crystal, space group, case, theory, remark, result
Be7C2N2, Fd-3m, "(100) surface, from the bulk band edges", ML-r²SCAN, -, VBM depth below vacuum 4.01 eV
CuZn(110) on LiF(110) (rock salt structure), -, -, ML-r2SCAN+rVV10 with HSE06 band edges, -, Schottky barrier to the conduction band 5.93 eV
BiMn2NbO8, I-4m2, -, ML-r2SCAN+U, -, conduction-band effective mass 1.30 m0
amorphous Ta60Sr36Al4 oxide, -, -, ML-r2SCAN+rVV10, a learned potential made the glass, formation energy -3.20 eV atom⁻¹